Estimates from a network trained on simulations for possibly hypothetical materials (not calculations)

[ML-r²SCAN+rVV10] a-Ga16La15.6In8.4O60 (remark: a learned potential made the glass): elastic modulus = 90 GPa
[ML-r²SCAN+rVV10] a-Te17.8Al13.9Ti3.9O64.3 (remark: a learned potential made the glass): elastic modulus = 68 GPa
[ML-r²SCAN+rVV10] amorphous Hf63Ta26Zr11 oxide (remark: a learned potential made the glass): elastic modulus = 135 GPa
[ML-r2SCAN] amorphous zirconium-scandium-nickel-molybdenum alloy (66 at.% Zr, 18 at.% Sc, 10 at.% Ni and 6 at.% Mo) (remark: a learned potential made the glass; the modulus is about 15% above a fully relaxed glass's): elastic modulus = 64 GPa
[ML-r²SCAN+rVV10] a-Si23.9Ti6Ca5.3O64.9 (remark: a learned potential made the glass): elastic modulus = 67 GPa
[ML-r²SCAN+rVV10] a-SiCN:H (55 at.% Si, 9 at.% C, 21 at.% N and 15 at.% H, mass density 2.000 g cm⁻³) (remark: a learned potential made the glass): elastic modulus = 91 GPa
[ML-r²SCAN+rVV10] a-C:H (95 at.% C and 5 at.% H, mass density 3.081 g cm⁻³) (remark: a learned potential made the glass): elastic modulus = 688 GPa
[ML-r²SCAN+rVV10] a-Sn19.7Ga10.9Hf4.6O64.9 (remark: a learned potential made the glass): elastic modulus = 133 GPa
[ML-r²SCAN+rVV10] amorphous gallium-indium-tellurium (26 at.% Ga, 12 at.% In and 62 at.% Te) (remark: a learned potential made the glass): elastic modulus = 28 GPa
[ML-r²SCAN+rVV10] a-La17.4Al14.3Ti6.9O61.4 (remark: a learned potential made the glass): elastic modulus = 95 GPa
[ML-r²SCAN+rVV10] amorphous Ta55Co45 oxide (remark: a learned potential made the glass): elastic modulus = 94 GPa
[ML-r²SCAN+rVV10] a-Si29.6Ca7.8Mg6.1O23.2N33.3 (remark: a learned potential made the glass): elastic modulus = 145 GPa